Estimated by a model fitted to DFT

[estimated HSE06] GaN [P63mc], K migration by the vacancy mechanism, wurtzite, on Ga's site, paired with a vacancy of Ga, charge -5: diffusion barrier = 2.48 eV
[ML-estimated HSE06] InGaZnO4 [P2/m], barium at an indium site beside substitutional aluminum on the zinc sublattice, an ordered alloy: binding energy, neutral complex from neutral partners = 2.67 eV